Machine-learning estimates, not calculations

Crystal  Functional  Remark  Work of separation [J/m²]
hexagonal Cd (10-11) on a fcc Rh (100) substrate  surrogate r²SCAN+rVV10  -  3.53
cubic CoSi (100) on a rock-salt MgO (100) substrate  surrogate r²SCAN+rVV10  this method failed a lab check: work of separation  1.27
R-3m Sb2Te3(0001) on F-43m ZnTe(110)  surrogate r²SCAN+rVV10  -  0.19
F-43m AlP(110) on P212121 KAs(001)  surrogate r²SCAN+rVV10  -  0.4
P63/mmc NiSb(10-11) on Fm-3m SrSe(100)  surrogate r²SCAN+rVV10  this method failed a lab check: work of separation  0.95
R32 Ni3S2(10-11) on Pnma FeB(210)  surrogate r²SCAN+rVV10  -  2.09
α-Al (100) on a hexagonal Re (10-10) substrate  surrogate r²SCAN+rVV10  -  4.29
fcc Au (111) on a tetragonal VNi<sub>3</sub> (001) substrate  surrogate r²SCAN+rVV10  -  3.7
monoclinic TaAs<sub>2</sub> (20-1) on a rock-salt CdO (100) substrate  surrogate r²SCAN+rVV10  this method failed a lab check: work of separation  0.99
P42/nmc ZrO2(001) on Ia-3 Lu2O3(100)  surrogate r²SCAN+rVV10  -  2.19
Ni (001)/Mo<sub>2</sub>C (110) (ζ-Fe2N structure)  surrogate r²SCAN+rVV10  this method has passed no lab check, and failed one on pairs that react  4.23
orthorhombic NiSi (001) on a CsCl-type YbIn (100) substrate  surrogate r²SCAN+rVV10  -  2.5
TiAl (101)/WB (112) (α-MoB structure)  surrogate r²SCAN+rVV10  this method has passed no lab check, and failed one on pairs that react  4.24
orthorhombic Ca<sub>3</sub>SiO (100) on a half-Heusler NdPdBi (110) substrate  surrogate r²SCAN+rVV10  -  1.39
hexagonal NbSi<sub>2</sub> (10-10) on a cubic NaCl (100) substrate  surrogate r²SCAN+rVV10  this method failed a lab check: work of separation  0.79
hexagonal Ta<sub>5</sub>N<sub>6</sub> (0001) on a cubic BaNbO<sub>3</sub> (111) substrate  surrogate r²SCAN+rVV10  -  1.97
hexagonal Ru<sub>7</sub>B<sub>3</sub> (10-10) on an orthorhombic Ir<sub>2</sub>Si (001) substrate  surrogate r²SCAN+rVV10  -  4.38
Pm-3m RbMnF3(100) on Cmme Pb2OClF(010)  surrogate r²SCAN+rVV10  -  0.42
cubic NbN (100) on an orthorhombic GaO<sub>2</sub>H (100) substrate  surrogate r²SCAN+rVV10  this method failed a lab check: work of separation  0.91
tetragonal Ta<sub>2</sub>Ni (110) on a rhombohedral Bi (01-12) substrate  surrogate r²SCAN+rVV10  -  2.85
orthorhombic RuB<sub>2</sub> (001) on a bcc Mo (100) substrate  surrogate r²SCAN+rVV10  -  4.4
tetragonal CoSn<sub>2</sub> (101) on a wurtz-stannite AgCd<sub>2</sub>GaS<sub>4</sub> (010) substrate  surrogate r²SCAN+rVV10  this method failed a lab check: work of separation  0.73
cubic HfN (100) on a hexagonal Be (10-10) substrate  surrogate r²SCAN+rVV10  -  2.54
fcc Cu (110) on a cubic LiBr (100) substrate  surrogate r²SCAN+rVV10  this method failed a lab check: work of separation  0.51